Surrogate-model predictions

Crystal & System & Theory & Binding energy (positive if they attract) (Fermi level at the conduction band's bottom) [eV] \\
\hline
baddeleyite-type HfO2 & P substitutional on O paired with the vanadium interstitial & ML-predicted DFT-HSE06 & 0.29 \\